Estimates for ideal, clean interfaces

R-3c RhF3(01-12) on Pmc21 AlInN2(010) [wurtzite (10-10)] by ML-r2SCAN+rVV10 => work of separation 1.73 J/m²
rhombohedral MoB2(10-14) grown on orthorhombic ScAlO3(100) by ML-r2SCAN+rVV10 (remark: this method failed a lab check: work of separation) => work of separation 1.56 J/m²
Pm-3n Nb3Pt(110) on Pna21 LiB3O5(100) by ML-r2SCAN+rVV10 (remark: this method failed a lab check: work of separation) => work of separation 1.62 J/m²
orthorhombic TiSi(110) grown on cubic LaMg2(110) by ML-r2SCAN+rVV10 => work of separation 2.33 J/m²
rhombohedral RbSmO2(10-11) grown on cubic Si(111) by ML-r2SCAN+rVV10 => work of separation 0.98 J/m²
hexagonal Sc5Ge3(0001) grown on rhombohedral SmSI(0001) by ML-r2SCAN+rVV10 (remark: this method failed a lab check: work of separation) => work of separation 1.01 J/m²
I4/mcm CoSn2(101) on Fm-3m Pb(100) by ML-r2SCAN+rVV10 => work of separation 0.95 J/m²
Ni(111) on B-ended HfB2(0001) (aluminium diboride structure) by ML-r2SCAN+rVV10 (remark: this method has passed no lab check, and failed one on pairs that react) => work of separation 5.24 J/m²